These calculated values have been blurred a little, so none is exact

crystal; space group; system; theory; transition level above valence band (+1/0) [eV]
monoclinic HfO2; P21/c; single Si atom replacing Hf next to a single W atom replacing Hf; approximate HSE06; 4.33